Approximate values: calculated results with some random noise added.

With exchange and correlation described by approximate r²SCAN, the transition level above valence band (-1/-3) for a pair made of La at the Hf position and Sr at the Hf position in HfO4Zr (No. 7, ordered arrangement of the alloy atoms) (remark: the host may rearrange around La_Hf–Sr_Hf(-1)) is about 0.91 eV.
For a pair made of Mg at the Hf position and W at the Hf position in HfO4Zr (No. 7, ordered arrangement of the alloy atoms), the transition level above valence band (0/-1) at the approximate HSE level of theory is about 3.59 eV.
The approximate HSE data give the transition level above valence band (+1/0) for P on Se's site next to a vacancy of Se in 2H-WSe2 (P63/mmc) (remark: at or just beyond a band edge in HSE06) as about -0.1 eV.
Our approximate r²SCAN estimate of the transition level above valence band (+3/+2) for a pair made of Al at the Y position and Si at the Y position in cubic O3Y2 (remark: the host may rearrange around Al_Y–Si_Y(+3)) is about -0.16 eV.
In this work, the transition level above valence band (0/-2) for O on N's site next to interstitial N in wurtzite GaN (P63mc) (remark: O_N–N_i(-2) has rearranged away from the named sites) at the approximate HSE level is about 3.0 eV.
Approximate HSE transition level above valence band (0/-1) for B on Si's site next to Sc on Si's site in 4H-SiC (P63mc): 0.8 eV.
As for Sc on Hf's site next to Sr on Hf's site in HfO2 (Pca21) (remark: the host may rearrange around Sc_Hf–Sr_Hf(+1)), the transition level above valence band (+1/0) with approximate r²SCAN comes out at 0.37 eV.
Note on Si on Y's site next to interstitial O in cubic Y2O3 (Ia-3): transition level above valence band (-1/-3) with approximate HSE is 4.68 eV.
The approximate HSE value of the transition level above valence band (+2/+1) for a pair made of N at the O position and Ta at the Hf position in ferroelectric orthorhombic HfO2 is about 1.78 eV.
The approximate HSE number for the transition level above valence band (-1/-2) of a pair made of W at the Hf position and an O-site vacancy in monoclinic HfO2 is about 4.59 eV.
We report the approximate r²SCAN transition level above valence band (-1/-3) for a pair made of Si at the Hf position and Y at the Hf position in polar orthorhombic HfO2 (No. 29) as about 4.67 eV.
Checked the approximate PBE0 transition level above valence band (0/-1) for a pair made of B at the Si position and B at the Si position in alpha-quartz O2Si (remark: the host may rearrange around B_Si–B_Si(0)) and got 3.43 eV.
Applied to a pair made of Ge at the Al position and N at the O position in α-Al2O3 (No. 167), approximate r²SCAN gives the transition level above valence band (+1/0) as about 1.46 eV.
Checked the approximate r²SCAN transition level above valence band (0/-1) for Zr at the Si position in low quartz (O2Si) and got about 6.72 eV.
